Sr3Al2TeO9 (Cmcm) was studied in ML-r2SCAN, where its electronic permittivity equals 3.59.
Within ML-r2SCAN, Sc5Pd4Ag (P4/mmm) is found to have an estimated band gap of 0.00 eV.
a (013)-oriented Mg14GaAl surface (Amm2) was studied in ML-r2SCAN, where its surface energy equals 0.68 J/m2.
Within ML-r2SCAN, CsBa2Nb3O10 (P4/mmm) is found to have an estimated band gap of 1.89 eV.
SrMgAuZn2 (Imm2) was studied in ML-r2SCAN, where its formation energy equals -0.41 eV/atom.
Within ML-r2SCAN+rVV10, a-In0.78Ge0.13Hf0.09O1.61 (remark: a learned potential made the glass) is found to have a formation energy of -1.98 eV/atom.
Sr2NiAsN (P4/mmm) was studied in ML-HSE06, where its estimated band gap equals 0.00 eV.
AgHg4F10 (P-6) was studied in ML-r2SCAN, where its mean electron effective mass equals 5.4 m_e.